Surrogate-model predictions

{"compound": "wurtzite AlN", "space_group": "P63mc", "system": "Fe_Al-C_i pair", "method": "ML-estimated HSE06", "remark": "shallow levels aren't counted", "CBM-referenced depth of ε(+3/+2) [eV]": 4.97}
{"compound": "alpha-quartz SiO2", "space_group": "P3221", "system": "fluorine atom at an interstitial site beside a lithium atom occupying a silicon site", "method": "ML-HSE06", "remark": "shallow levels aren't counted", "distance of the 0/-1 level below the conduction band [eV]": 5.19}
{"compound": "m-HfO2", "system": "nearest-neighbor pair of a V_Hf vacancy and phosphorus replacing a hafnium atom", "method": "surrogate HSE06", "remark": "shallow levels aren't counted", "charge transition level (-3/-5) below the conduction band minimum [eV]": 0.73}